Estimated by a model fitted to DFT

Q: What does ML-estimated HSE06 give for the complex formed by a Sc substitutional and a N substitutional (Sc(Si)–N(Si)) in silicon?
A: The binding energy (positive if they attract) (N_Si(0) + Sc_Si(-1) → N_Si–Sc_Si(-1)) is 1.45 eV.

Task: estimate the ML-predicted HSE06 result for the complex formed by a Cl dopant on an As site and an Ag dopant on a B site (Cl(As)–Ag(B)) in cubic boron arsenide.
Answer: binding energy (positive if they attract) (between neutral defects) 3.22 eV

Q: What does ML-predicted HSE06 give for the complex formed by Li at an interstitial site and a Ta dopant on a Hf site (Liᵢ–Ta(Hf)) in orthorhombic hafnium oxide (Pca2₁)?
A: The binding energy (positive if they attract) (Ta_Hf(0) + Li_i(+1) → Ta_Hf–Li_i(+1)) is 0.23 eV.

Task: estimate the ML-HSE06 result for the complex formed by a Ge dopant on a Si site and an Ag dopant on a C site (Ge(Si)–Ag(C)) in 4H-silicon carbide.
Answer: binding energy (positive if they attract) (between neutral defects) 0.2 eV

Q: What does estimated HSE06 give for B on Si's site next to interstitial vanadium (V, which isn't a vacancy) in β-Si3N4 (P63/m)?
A: The binding energy (positive if they attract) (B_Si(-1) + vanadium_i(+2) → B_Si–vanadium_i(+1)) is 2.3 eV.

Task: estimate the estimated HSE06 result for the complex formed by Fe at an interstitial site and a Sn dopant on a Ga site (Feᵢ–Sn(Ga)) in monoclinic gallium oxide.
Answer: binding energy (positive if they attract) (Fermi level at mid-gap) -0.54 eV

Task: estimate the estimated HSE06 result for the complex formed by a Sr dopant on a Sc site and a Se dopant on an O site (Sr(Sc)–Se(O)) in cubic scandium oxide.
Answer: binding energy (positive if they attract) (Se_O(+4) + Sr_Sc(0) → Se_O–Sr_Sc(+4)) 1.19 eV

Q: What does surrogate HSE06 give for Cl on N's site next to Ga on Al's site in wurtzite AlN (P63mc)?
A: The binding energy (positive if they attract) (between neutral defects) is 0.67 eV.

Q: What does estimated HSE06 give for the complex formed by Cr at an interstitial site and a Si vacancy (Crᵢ–V(Si)) in zinc blende Si₀.₅Ge₀.₅ (an ordered alloy)?
A: The binding energy (positive if they attract) (between neutral defects) is 2.5 eV.

Task: estimate the estimated HSE06 result for C on In's site next to Zn on In's site in zinc-blende InP (F-43m).
Answer: binding energy (positive if they attract) (C_In(+1) + Zn_In(-1) → C_In–Zn_In(0)) 0.33 eV

Task: estimate the estimated HSE06 result for the complex formed by a Ga dopant on a Mg site and an As dopant on a Mg site (Ga(Mg)–As(Mg)) in magnesium oxide.
Answer: binding energy (positive if they attract) (As_Mg(+3) + Ga_Mg(+1) → As_Mg–Ga_Mg(+4)) -0.94 eV

Q: What does ML-estimated HSE06 give for the complex formed by a Fe dopant on an Al site and a Cu dopant on an Al site (Fe(Al)–Cu(Al)) in alpha-alumina (R-3c)?
A: The binding energy (positive if they attract) (Cu_Al(-1) + Fe_Al(0) → Cu_Al–Fe_Al(-1)) is 0.41 eV.

Task: estimate the ML-estimated HSE06 result for the complex formed by a Ga vacancy and a Ba dopant on a Ga site (V(Ga)–Ba(Ga)) in gallium phosphide.
Answer: binding energy (positive if they attract) (Ba_Ga(+1) + v_Ga(0) → Ba_Ga–v_Ga(+1)) 2.04 eV

Task: estimate the ML-predicted HSE06 result for the complex formed by a Mg dopant on a Ga site and a Ge dopant on a Ga site (Mg(Ga)–Ge(Ga)) in gallium antimonide.
Answer: binding energy (positive if they attract) (Fermi level at the conduction band's bottom) 0.23 eV

Q: What does ML-estimated HSE06 give for the complex formed by Cr at an interstitial site and a Mg substitutional (Crᵢ–Mg(C)) in cubic carbon (Fd-3m)?
A: The binding energy (positive if they attract) (Fermi level at the valence band's top) is 2.78 eV.

Task: estimate the ML-estimated HSE06 result for C on O's site next to Ta on Sn's site in rutile SnO2 (P42/mnm).
Answer: binding energy (positive if they attract) (C_O(+2) + Ta_Sn(+1) → C_O–Ta_Sn(+3)) -0.71 eV